Within ML-DFT-r2SCAN, Li2MgAl4Te8 (space group P2_1, monoclinic) (at 300 kelvin) is found to have a median lifetime of heat-carrying phonons of 54 ps. Sr2PdO4 (space group P4_122, tetragonal) (at 300 kelvin) was studied in ML-DFT-r2SCAN, where its median lifetime of heat-carrying phonons equals 21.9 ps. Sr2YMnO5 (space group P-1, triclinic) (at 300 kelvin) was studied in ML-r2SCAN+U, where its median lifetime of heat-carrying phonons equals 5.8 ps. Within ML-r2SCAN+U+rVV10, Ti3CoAs2PdO12 (space group P2, monoclinic) (at 300 kelvin) is found to have a median lifetime of heat-carrying phonons of 10.5 ps. Ag3ScTe3 (space group R-3, rhombohedral) (at 300 kelvin) was studied in ML-DFT-r2SCAN, where its median lifetime of heat-carrying phonons equals 9.4 ps. Within ML-r2SCAN+U, Sr3HoMn2W2O12 (space group P1, triclinic) (at 300 kelvin) is found to have a median lifetime of heat-carrying phonons of 10.1 ps. Within ML-r2SCAN+rVV10, Ca4SrTe5 (space group R-3m) (at 300 K) is found to have a median lifetime of heat-carrying phonons of 16.1 ps. ordered CaSe0.5S0.5 (space group Pmmn, orthorhombic) (at 300 kelvin) was studied in ML-r2SCAN+rVV10, where its median lifetime of heat-carrying phonons equals 12.4 ps. Within ML-r2SCAN+rVV10, Na2Pt3S4 (space group Fmmm, orthorhombic) (at 300 kelvin) is found to have a median lifetime of heat-carrying phonons of 8.3 ps. Rb2GeO3 (space group C2/m) (at 300 K) was studied in ML-r2SCAN+rVV10, where its median lifetime of heat-carrying phonons equals 3.06 ps. K2ZnP2O7 (space group P42/mnm) (at 300 K) was studied in ML-DFT-r2SCAN, where its median lifetime of heat-carrying phonons equals 5.5 ps. Within ML-r2SCAN+rVV10, Ho(OH)2Br (space group P21/m) (at 300 K) is found to have a median lifetime of heat-carrying phonons of 8.5 ps. SrGe2O5 (space group Pbam, orthorhombic) (at 300 kelvin) was studied in ML-DFT-r2SCAN, where its median lifetime of heat-carrying phonons equals 15.1 ps. Within ML-r2SCAN+U, Co6Re2TcH9O21 (space group P-1, triclinic) (at 300 kelvin) is found to have a median lifetime of heat-carrying phonons of 9.1 ps. Within ML-DFT-r2SCAN, HgGa2S4 (space group I-4) (at 300 K) is found to have a median lifetime of heat-carrying phonons of 37.9 ps. Li3RuO3 (space group P2_13, cubic) (at 300 kelvin) was studied in ML-DFT-r2SCAN, where its median lifetime of heat-carrying phonons equals 9.2 ps.